Values estimated by a neural network:

We ran ML-r²SCAN on Ca6Rh2Si (space group R-3m) and found that its formation enthalpy is -0.34 eV atom⁻¹.
We ran ML-r²SCAN on BePd/ZnO(000-1) and found that its interface energy E_int is -1.78 J m⁻².
We ran ML-r²SCAN on ErMn2Be7Co (space group F222) and found that its plasma frequency ω_p is 2.65 eV.
When amorphous Si-B-O-N (cation ratio Si:B = 87:13, N/(N+O) = 0.33) is calculated with ML-r2SCAN with HSE06's shift (remark: a learned potential made the glass; this method failed a lab check), the estimated band gap energy by the Tauc method is 5.39 eV.
When copper dissolved at low concentration in aluminium (space group P63/mmc) is calculated with ML-r²SCAN, the ΔH_sol (elemental solute reference) is -0.01 eV.
When LaSc/a-ZrO2 is calculated with ML-r²SCAN (remark: a learned potential made the glass; this method failed a lab check), the effective gate work function φ_m,eff is 3.59 eV.
We ran ML-HSE06 on RbBaLuSeO6 (space group F-43m) and found that its estimated band gap is 3.30 eV.
We ran ML-r²SCAN on amorphous AlSiScOx (Al:Si:Sc = 44:39:17) (remark: a learned potential made the glass) and found that its formation energy E_f is -3.12 eV atom⁻¹.
We ran ML-r2SCAN+rVV10 on AgZnB4C16N16 (space group C2/m) and found that its G is 6.2 GPa.
When an InAs/CdSe heterostructure (substrate: In0.2Ga0.8As(001)) is calculated with ML-HSE06 + SOC (remark: this method failed a lab check), the conduction band discontinuity ΔE_c (positive if higher in CdSe) is 0.09 eV.
We ran ML-HSE06 + SOC on an InAsP (P content 37.5%)/Hg0.125Zn0.1875Mg0.6875Se heterostructure (substrate: InP(001)) (remark: this method failed a lab check) and found that its valence band discontinuity ΔE_v (positive if higher in InAs0.625P0.375) is 1.20 eV.
We ran ML-r²SCAN on HfTa6Mo5 (space group Immm) and found that its plasma frequency ω_p is 5.73 eV.
We ran ML-PBEsol on Bi3S4 (space group Cmmm) and found that its formation enthalpy is -0.27 eV atom⁻¹.
We ran ML-r²SCAN on amorphous Zn54Ge24Zr22 oxide (remark: a learned potential made the glass) and found that its static relative permittivity is 14.2.
When LuRh2(110) (Fd-3m)/LaCrO3(001) (Pnma) is calculated with ML-r2SCAN+rVV10 (remark: this method failed a lab check), the W_sep is 2.81 J m⁻².
We ran ML-r²SCAN on CsRbSr2Hf2Ta2O12 (space group Pmma) and found that its G is 58 GPa.